These calculated values have been blurred a little, so none is exact

[approximate HSE06] monoclinic indium gallium zinc oxide (space group P2/m, No. 10), N_O–N_O, an ordered alloy (remark: N_O–N_O(+3) may not be converged; the host may rearrange around N_O(+3); N_O(+3) may not be converged): association energy (N_O× + N_O••• → (N_O–N_O)•••, positive = bound) = 3.38 eV